Calculated results with some random noise added

Formula & Symmetry & System & Theory & Remark & Result \\
\hline
monoclinic HfO2 & - & silicon–indium defect pair (Si_Hf–In_Hf) & approximate HSE06 & the host may rearrange around In_Hf–Si_Hf(+1) & transition level ε(+/0) measured from the VBM 0.26 eV \\
θ-Al2O3 & C2/m & hydrogen–silicon defect pair (H_i–Si_Al) & approximate HSE06 & at or just beyond a band edge in HSE06 & transition level ε(0/2-) measured from the VBM 6.29 eV \\
β-Si3N4 & P63/m & oxygen–vacancy defect pair (O_i–v_Si) & approximate HSE06 & v_Si–O_i(-1) can rearrange into a lower defect; v_Si–O_i(-2) can rearrange into a lower defect; v_Si–O_i can rearrange into a lower defect & transition level ε(-/2-) measured from the VBM 2.75 eV \\
monoclinic ZrO2 & - & fluorine–nitrogen defect pair (F_i–N_O) & approximate HSE06 & N_O–F_i(+3) can rearrange into a lower defect; the host may rearrange around N_O–F_i(+3); N_O–F_i(0) can rearrange into a lower defect; N_O–F_i can rearrange into a lower defect & transition level ε(3+/0) measured from the VBM 1.99 eV \\